Surrogate-model predictions

[estimated r2SCAN+rVV10] Im-3m V(110) on Fm-3m La(100): separation work = 2.82 J m⁻²